Surrogate-model predictions

Interstitial silicon diffusion in boron arsenide in #216 (zinc-blende, +2 charge state) was studied in ML-HSE06, where its migration barrier equals 1.61 eV. Vanadium migration by the interstitial mechanism in SiC in F-43m (3C, charge 0) was studied in ML-predicted HSE06, where its migration barrier equals 2.27 eV.